These calculated values have been blurred a little, so none is exact.

Within the approximate r2SCAN (Ansatz, on a learned potential's structure, mesh ang: 32) approximation, the segregation energy per point defect for a Σ7(123) grain boundary in Mo with S in hole 2 takes the value -3.1 eV.
The segregation energy per point defect that approximate r²SCAN assigns to Ir Σ3(111) with substitutional F at one expanded GB site in a cell of 2 times the boundary area is about -1.4 eV.
Entry for the C-doped Mo Σ5(310) GB (interstitial site 1): approximate r²SCAN segregation energy per point defect = -2.9 eV.
Q: What is the approximate r²SCAN segregation energy per point defect for the W Σ5(310) grain boundary with substitutional Si at the tight site? A: about 0.1 eV.
Approximate LDA (VASP) | a Σ19(331) grain boundary in Co with F for its roomy atom | segregation energy per point defect | -2.4 eV
We report the approximate r2SCAN (Ansatz, on a learned potential's structure, mesh ang: 24) segregation energy per point defect for a Σ3(112) grain boundary in W with H in hole 1 and Si for its roomy atom, in a 3-fold cell as about -0.38 eV.
What does approximate r²SCAN give for the segregation energy per point defect of the W Σ3(112) GB with interstitial B (site 1) and substitutional Si (small-volume site) in a 2× supercell? about -0.73 eV.
Checked the approximate r²SCAN segregation energy per point defect for the Ru (21-30) grain boundary (structure 2) with vacancies at both the loose and tight sites and got about -1.08 eV.
If you need the segregation energy per point defect for a Σ13(134) Cu grain boundary with C at interstitial site 1 and C substituted at the tight site, approximate r2SCAN (Ansatz, on a learned potential's structure, mesh ang: 48) gives about -1.57 eV.
We report the approximate r²SCAN segregation energy per point defect for the Cl-doped Rh Σ3(112) grain boundary (interstitial sites 1 and 3 both occupied) as about -2.19 eV.
Property: segregation energy per point defect; system: a Σ7(123) grain boundary in Ir with substitutional Cl at the tight site; approximate r2SCAN (VASP, on a learned potential's structure, coarse mesh) value: about -2.0 eV.
Approximate LDA (VASP, on a learned potential's structure) predicts the segregation energy per point defect for the Ru(10-15) GB with S_i at site 1 to be about -2.04 eV.
With the approximate r2SCAN (Ansatz, on a learned potential's structure, coarse mesh) functional, the segregation energy per point defect for the Mo Σ7(123) GB with a tight-site vacancy in a 2-fold supercell works out to about -1.6 eV.
